Learned estimates of DFT results for materials that may not exist (not simulated directly)

ML-r2SCAN with HSE06 band edges run on YB12 on a ZnO (0001) substrate (remark: this method failed a lab check) finished: ΦBn = -0.73 eV